Learned estimates of DFT results for real and hypothetical materials (not simulated directly):

SrMg$_2$Sb$_2$(10$\bar{1}$1) (P$\bar{3}$m1) deposited on ZnTe(100) (F$\bar{4}$3m) was studied in ML-r2SCAN+rVV10 with HSE06 band edges, where its VBO (SrMg$_2$Sb$_2$ − ZnTe) equals 0.3 eV.